Estimated by a model fitted to DFT

Calculations on Pd2B(110) (Pnnm)/CoGa(111) (Pm-3m) with ML-estimated r²SCAN+rVV10 yield a work of separation (WoS) of 3.39 J/m^2.

With ML-estimated r²SCAN+rVV10, we obtain for CoGe2(111) (Cmce)/TaN(10-10) (P-6m2) a work of separation (WoS) of 1.41 J/m^2.

With ML-estimated r²SCAN+rVV10, we obtain for Ac(100) (Fm-3m)/BaNb7O9(001) (P4/mmm) a work of separation (WoS) of 2.58 J/m^2.

With ML-estimated r²SCAN+rVV10, we obtain for Ag(111) (Fm-3m)/Ba2PbO4(110) (I4/mmm) (remark: this method failed a lab check: work of separation) a work of separation (WoS) of 0.99 J/m^2.

With ML-estimated r²SCAN+rVV10, we obtain for TaRu(101) (P4/mmm)/Bi(0001) (R-3m) a work of separation (WoS) of 1.82 J/m^2.

With ML-estimated r²SCAN+rVV10, we obtain for YZn(111) (Pm-3m)/SrGa4(112) (I4/mmm) a work of separation (WoS) of 1.91 J/m^2.

With ML-estimated r²SCAN+rVV10, we obtain for I4/mcm Zr2Ni(101) on Fm-3m Ar(111) (remark: this method failed a lab check: work of separation) a work of separation (WoS) of 0.16 J/m^2.

With ML-estimated r²SCAN+rVV10, we obtain for Nb3Sn(100) (Pm-3n)/CoSn(10-10) (P6/mmm) a work of separation (WoS) of 3.61 J/m^2.

Calculations on R-3m PtCoO2(0001) on Pm-3m SrHg(110) with ML-estimated r²SCAN+rVV10 yield a work of separation (WoS) of 3.86 J/m^2.

Calculations on Pbcn V2C(110) on Pnnm PtGe2(110) with ML-estimated r²SCAN+rVV10 yield a work of separation (WoS) of 4.34 J/m^2.

With ML-estimated r²SCAN+rVV10, we obtain for P4/mcc NbTe4(100) on Fm-3m NbN(100) a work of separation (WoS) of 0.94 J/m^2.

With ML-estimated r²SCAN+rVV10, we obtain for VTc(110) (Pm-3m)/ZrO2(11-1) (P21/c) (remark: this method failed a lab check: work of separation) a work of separation (WoS) of 2.18 J/m^2.